Estimated by a model fitted to DFT

corundum (Al₂O₃), (Ga_Al + Fe_Al) complex
functional: surrogate HSE
remark: shallow levels aren't counted
ε(−2/−3) − E_v: 7.99 eV

polar orthorhombic HfO₂, interstitial boron (Bᵢ) diffusion, charge state +1
functional: ML-estimated r²SCAN
migration barrier: 1.32 eV

quartz (SiO₂) [P3₂21, trigonal], (Cuᵢ + P_Si) complex
functional: ML-HSE
E_b (energy released on pairing) for (P_Si-Cuᵢ)⁻² formed from P_Si⁻¹ + Cuᵢ⁻¹: 0.47 eV

monoclinic Ga₂O₃, (Oᵢ + Gaᵢ) complex
functional: ML-HSE
E_b (energy released on pairing) for (Gaᵢ-Oᵢ)⁺³ formed from Gaᵢ⁺³ + Oᵢ⁰: 0.46 eV

4H-SiC [P63mc], S on C's site next to interstitial Cu
functional: ML-estimated HSE
E_b (energy released on pairing) for (S_C-Cuᵢ)⁰ formed from S_C⁺¹ + Cuᵢ⁻¹: 1.17 eV

GaN, (Cuᵢ + Nb_Ga) complex
functional: ML-estimated HSE
E_b (energy released on pairing) for (Nb_Ga-Cuᵢ)⁻¹ formed from Nb_Ga⁰ + Cuᵢ⁻¹: 0.97 eV

2H-MoS2 [P63/mmc], Be on Mo's site next to Ta on Mo's site
functional: ML-HSE
E_b (energy released on pairing) for neutral defects: 0.46 eV

tetragonal ZrO₂, interstitial tantalum (Taᵢ) diffusion, charge state +2
functional: estimated r²SCAN
migration barrier: 2.2 eV

α-quartz GeO₂, (Fᵢ + N_O) complex
functional: surrogate HSE
remark: shallow levels aren't counted
ε(+1/0) − E_v: 2.16 eV

bixbyite Sc₂O₃, complex formed by vanadium at an interstitial site and a carbon atom occupying an oxygen lattice site
functional: ML-HSE
E_b (energy released on pairing) for (C_O-vanadiumᵢ)⁺⁸ formed from C_O⁺⁶ + vanadiumᵢ⁺²: -2.11 eV

ceria (CeO₂), (Hᵢ + Cᵢ) complex
functional: surrogate HSE
remark: shallow levels aren't counted
ε(+5/+3) − E_v: 2.11 eV

ordered Hf₀.₅Zr₀.₅O₂ [Pc, monoclinic], (Nᵢ + Al_Hf) complex, ordered alloy
functional: ML-estimated HSE
remark: shallow levels aren't counted
E_c − ε(+2/+1): 3.87 eV

2H-WS2 [P63/mmc], Li on W's site next to Mg on W's site
functional: ML-HSE
remark: shallow levels aren't counted
ε(−2/−3) − E_v: 1.28 eV

wurtzite BeO, interstitial chromium (Crᵢ) diffusion, charge state +3
functional: surrogate r²SCAN
migration barrier: 2.26 eV

hexagonal BN, (V_N + Mg_B) complex
functional: ML-predicted HSE
remark: shallow levels aren't counted
ε(+1/0) − E_v: 1.14 eV

β-Si₃N₄, interstitial scandium (Scᵢ) diffusion, charge state +1
functional: ML-predicted r²SCAN
migration barrier: 0.35 eV